Approximate values from a learned model for materials that may not exist

ML-r2SCAN meta-GGA predicts that Sr<sub>6</sub>Hf<sub>5</sub>Zn<sub>9</sub>Ir<sub>2</sub> (space group P6<sub>3</sub>/mmc, hexagonal) has a figure of merit ρ<sub>0λ</sub> of 36.5 ×10⁻¹⁶ Ω m².

ML-r2SCAN meta-GGA predicts that MnAu<sub>5</sub>Zn<sub>6</sub> (space group Immm, orthorhombic) has a figure of merit ρ<sub>0λ</sub> of 11.6 ×10⁻¹⁶ Ω m².

ML-r2SCAN meta-GGA gives CaY<sub>5</sub>InCuPRh<sub>3</sub> (space group C2/m, monoclinic) a figure of merit ρ<sub>0λ</sub> of 24.7 ×10⁻¹⁶ Ω m².

ML-r2SCAN meta-GGA gives Ba<sub>2</sub>Ni<sub>4</sub>AsP<sub>3</sub> (space group P-4m2, tetragonal) a figure of merit ρ<sub>0λ</sub> of 13.7 ×10⁻¹⁶ Ω m².

ML-r2SCAN meta-GGA predicts that ThRu<sub>2</sub>B<sub>2</sub> (space group Fddd, orthorhombic) has a figure of merit ρ<sub>0λ</sub> of 21.3 ×10⁻¹⁶ Ω m².

ML-r2SCAN meta-GGA gives V<sub>6</sub>NbCu (space group Amm2, orthorhombic) a figure of merit ρ<sub>0λ</sub> of 11.3 ×10⁻¹⁶ Ω m².

ML-r2SCAN meta-GGA gives U<sub>2</sub>Fe<sub>4</sub>Zn<sub>3</sub>S<sub>3</sub> (space group C2/c, monoclinic) a figure of merit ρ<sub>0λ</sub> of 38.1 ×10⁻¹⁶ Ω m².

ML-r2SCAN meta-GGA predicts that Ti<sub>6</sub>V<sub>5</sub>Cu (space group Immm, orthorhombic) has a figure of merit ρ<sub>0λ</sub> of 20.8 ×10⁻¹⁶ Ω m².

ML-r2SCAN meta-GGA gives RuGa<sub>4</sub> (space group Im-3m, cubic) a figure of merit ρ<sub>0λ</sub> of 14.1 ×10⁻¹⁶ Ω m².

ML-r2SCAN meta-GGA gives Fe<sub>4</sub>Ni<sub>2</sub>Pt (space group C2/m, monoclinic) a figure of merit ρ<sub>0λ</sub> of 10.0 ×10⁻¹⁶ Ω m².

ML-r2SCAN meta-GGA predicts that Mg<sub>13</sub>Sc<sub>2</sub>Pd<sub>12</sub>Au<sub>3</sub> (space group C2/m, monoclinic) has a figure of merit ρ<sub>0λ</sub> of 13.9 ×10⁻¹⁶ Ω m².

ML-r2SCAN meta-GGA predicts that ZrMnGa (space group Imma, orthorhombic) has a figure of merit ρ<sub>0λ</sub> of 15.1 ×10⁻¹⁶ Ω m².

ML-r2SCAN meta-GGA predicts that Ta<sub>2</sub>TiGaTe<sub>3</sub>Au<sub>2</sub> (space group Cc, monoclinic) has a figure of merit ρ<sub>0λ</sub> of 52.4 ×10⁻¹⁶ Ω m².

ML-r2SCAN meta-GGA gives SiMg<sub>4</sub> (space group Cmmm, orthorhombic) a figure of merit ρ<sub>0λ</sub> of 13.8 ×10⁻¹⁶ Ω m².

ML-r2SCAN meta-GGA predicts that La2TiRu3Si3 (space group Amm2) has a figure of merit ρ<sub>0λ</sub> of 26.7 ×10⁻¹⁶ Ω m².

ML-r2SCAN meta-GGA gives Ti<sub>12</sub>Ga<sub>9</sub>Co<sub>3</sub>Ni<sub>16</sub> (space group Cmmm, orthorhombic) a figure of merit ρ<sub>0λ</sub> of 26.3 ×10⁻¹⁶ Ω m².

ML-r²SCAN+rVV10 predicts that Nb2Tl2NiRu2Pt (space group Amm2) has a figure of merit ρ<sub>0λ</sub> of 25.4 ×10⁻¹⁶ Ω m².

ML-r2SCAN meta-GGA predicts that HfTiRuRh (space group P4mm, tetragonal) has a figure of merit ρ<sub>0λ</sub> of 10.2 ×10⁻¹⁶ Ω m².

ML-r2SCAN meta-GGA predicts that GdRh4N4 (space group P-3m1) has a figure of merit ρ<sub>0λ</sub> of 15.5 ×10⁻¹⁶ Ω m².

ML-r2SCAN meta-GGA gives Hf<sub>2</sub>BC (space group Cmcm, orthorhombic) a figure of merit ρ<sub>0λ</sub> of 16.5 ×10⁻¹⁶ Ω m².

ML-r2SCAN meta-GGA predicts that the La-Ru-Zn-In compound LaRuZnIn2 (space group No. 146) has a figure of merit ρ<sub>0λ</sub> of 21.4 ×10⁻¹⁶ Ω m².

ML-r2SCAN meta-GGA predicts that VPd<sub>5</sub>Au<sub>4</sub> (space group P4/mmm, tetragonal) has a figure of merit ρ<sub>0λ</sub> of 12.7 ×10⁻¹⁶ Ω m².

ML-r2SCAN meta-GGA predicts that Ca<sub>2</sub>Ni<sub>6</sub>Ge<sub>5</sub> (space group I4/mmm, tetragonal) has a figure of merit ρ<sub>0λ</sub> of 12.3 ×10⁻¹⁶ Ω m².

ML-r2SCAN meta-GGA gives Er<sub>4</sub>Rh<sub>7</sub>Ge<sub>6</sub> (space group Im-3m, cubic) a figure of merit ρ<sub>0λ</sub> of 21.7 ×10⁻¹⁶ Ω m².